Estimates only: a machine-learned model predicted what each named method would give, and no value below is a calculation or measurement. Some random noise has been added.

Note on the Bi_Si substitutional defect in the interfacial region of Er2Pt/SiGe(110) (remark: an idealized interface): dopant segregation energy (positive if the dopant prefers the semiconductor interior to every interface site) with estimated r2SCAN meta-GGA is -1.44 eV.
At the estimated r2SCAN meta-GGA level, the dopant segregation energy (best interface site relative to the semiconductor interior, negative if the interface is preferred) for the PtTe2 (relaxed from COD 1537197)/Si(110) heterointerface hosting the Zr_i defect (remark: an idealized interface) is -3.1 eV.
Next is Au at an interstitial site where ZrGe (FeB type) meets Si(111) (remark: an idealized interface), where estimated r2SCAN meta-GGA puts the interface segregation energy (lowest-energy interface site minus semiconductor bulk site) at -2.4 eV.
The interfacial segregation energy for the Ga-on-Si substitution at an interface site in the Lu/SiGe(001) stack (remark: an idealized interface), according to estimated r2SCAN meta-GGA, is -0.3 eV.
At the estimated r2SCAN meta-GGA level, the dopant segregation energy for the S_i defect at an interface site in the Yb (fcc)/Si(110) stack (remark: an idealized interface) is about -4.87 eV.
Our estimated r2SCAN meta-GGA estimate of the energy of segregation (dopant at the optimal interface site minus dopant in the semiconductor) for the ZrSi2 (C49)/Ge(001) heterointerface hosting the Cl_i defect (remark: an idealized interface) is about -2.8 eV.
Note that the estimated r2SCAN meta-GGA dopant segregation energy for the O interstitial located at the Si(111)/Re boundary (remark: an idealized interface) is about -0.4 eV.
For one Mo atom in an interstitial position at the interface of LaGa2 on Si(110) (remark: an idealized interface), we find the estimated r2SCAN meta-GGA segregation energy (minimum dopant energy over interface sites minus its energy within the semiconductor) to be about -1.9 eV.
